These calculated values have been blurred a little, so none is exact.

Evaluating the electron barrier for the 3C-SiC(110)–VCoSi interface (remark: this method failed its lab check) with approximate r2SCAN with HSE06 band edges gives about 0.44 eV.
The approximate r²SCAN value of the metastable transition level above valence band (+3/+2) for a N monovacancy (V_N) in alpha-gallium(III) nitride is about -0.18 eV.
Approximate dielectric-dependent hybrid with spin–orbit coupling puts the hole barrier from the first layer into the second for the junction between CaSnO₃ and KSb₀.₅Nb₀.₅O₃ on KSbO₃(001) at -0.18 eV.
Approximate r²SCAN predicts the partition energy (inside AlN less inside GaN) for B in place of Al or Ga at the interface of AlN on GaN(0001) (2.85×10¹⁴ per cm²) to be about 0.07 eV.
Our approximate HSE estimate of the binding energy (positive if they attract) (Fermi level at the host's own trapped hole's level) for a pair made of a Sr monovacancy and Sr-site La (V_Sr–La_Sr) in tetragonal STO (remark: sensitive to the host's soft mode; the perfect host can distort, which the reference lacks; La_Sr–v_Sr(+1) has rearranged away from the named sites; the host may rearrange around La_Sr–v_Sr(+1); the host may rearrange around v_Sr(0)) is -0.4 eV.
Density functional theory with approximate r²SCAN puts the migration barrier (in all three dimensions) for migration of the H interstitial in GaSb (gallium antimonide) (F-43m, zinc-blende, -1 charge state) at 1.02 eV.
Using approximate r2SCAN with HSE06 band edges, we find that the electron barrier for the Si(001)–Pt₂Si interface, with segregated Te (remark: this method failed its lab check) is about 0.5 eV.
In this work, the unrelaxed work of separation for the ML h-BN/Zr(0001) interface at the approximate r2SCAN+rVV10 level is 1.9 J/m².
The unrelaxed work of separation that approximate r2SCAN+rVV10 assigns to monolayer HfSe2 on Al(100) is 0.19 J/m².
The approximate PBE0 binding energy (positive if they attract) (F_i(0) + H_i(+1) → F_i–H_i(+1)) for interstitial F next to interstitial H in bixbyite In2O3 (Ia-3) (remark: F_i can rearrange into a lower defect) is about 0.30 eV.
If you need the conduction offset (film less substrate) for P63/mmc InSe(0001) on Fm-3m SnTe(111), approximate r2SCAN+rVV10 with HSE06 band edges gives about -0.73 eV.
